Values estimated by a neural network for real and hypothetical materials:

formula; functional; remark; work of separation [J/m²]
Fm-3m NiSi2 (111) grown on R-3c LaAlO3 (10-11); ML-r2SCAN+rVV10; this method failed a lab check; 1.27
Ia-3 Dy2O3 (110) grown on Pnma Nd2O3 (100); ML-r2SCAN+rVV10; this method failed a lab check; 1.58
Fm-3m NaBr(110) on Fm-3m Au(111); ML-r2SCAN+rVV10; this method failed a lab check; 0.59
R-3m NaErS2(10-14) on P63/mmc MoTe2(0001); ML-r2SCAN+rVV10; this method failed a lab check; 0.34
P-3m1 Pr2O2S (0001) grown on I4/mmm SrO2 (001); ML-r2SCAN+rVV10; this method failed a lab check; 0.64
Fm-3m NaCl (100) grown on Pm-3n V3Si (100); ML-r2SCAN+rVV10; this method failed a lab check; 0.74
C2/m PaOBr3(10-1) on Ia-3 In2O3(100); ML-r2SCAN+rVV10; this method failed a lab check; 0.82
C2/m Sr2Ru3O10 (10-1) grown on P4/nmm WO3 (001); ML-r2SCAN+rVV10; this method failed a lab check; 0.72
P2/c ScTaO4 (110) grown on P2_13 ZrOS (100); ML-r2SCAN+rVV10; this method failed a lab check; 2.08
Pnma ZrGe(001) on P3121 AlPO4(0001); ML-r2SCAN+rVV10; this method failed a lab check; 1.75
R-3m CsICl2 (01-12) grown on P4/mcc NbTe4 (100); ML-r2SCAN+rVV10; this method failed a lab check; 0.25
P-3m1 Ba3MgNb2O9(01-11) on Pnma Ca2Ge(100); ML-r2SCAN+rVV10; this method failed a lab check; 1.88